Estimates, from a fitted model

Columns: ML-estimated band gap energy [electron-volts]; ML-estimated thermal conductivity [W/(m K)]; ML-estimated Debye temperature [K]; ML-estimated compression modulus [GPa]
S24Tl9Y13 | 2.29 1.61 240 49.6
Ag1.7InSb5.75Cu0.05Se11 | 0.91 0.56 170 34.7
Tl0.8In0.85Sn0.15Se2 | 1.75 0.440 150 24.4
RbIrSeO | 1.31 2.69 210 64
Sn0.2Ti0.8Se2 | 0.16 1.93 220 41.5
Ge0.45Sn0.55S | 1.35 0.97 240 38.9
BIO3 | 3.20 3.00 280 31.4
Sb2S1.41Se1.59 | 1.34 1.01 190 29.0
Na6CaRu3S10 | 0.98 1.58 260 39.7
NaCu3TiSe4 | 1.79 1.38 210 42.5
Li2ZnCl3.98H0.02 | 6.26 1.17 280 31.1
Ca2Ce2CuO6 | 2.38 2.66 410 115
LaN0.78P0.22 | 0.83 2.75 320 100
Cmcm SrCuGaS3 | 2.61 1.23 300 57
In3AgS5 | 1.76 1.72 220 64
Ba1.75Zn0.25MnGe2O7 | 3.59 1.93 340 83
Ca0.85Sr0.15H2 (Pnma, no. 62) | 3.95 4.24 500 46.6
BaGaAsO | 1.42 2.85 290 62
Ba2Rh4O9F2 | 0.92 2.60 330 102
LiZn0.94Fe0.06P3O9 | 4.88 2.29 500 71
InCuSnTe4 | 0.72 1.58 180 29.1
Al0.135Ga0.365In0.5P0.96As0.04 | 2.02 7.2 360 77
Pr0.8Y1.2O3 | 5.02 3.19 430 146
La1.98Ce0.02Pd2O5 | 1.76 3.30 370 140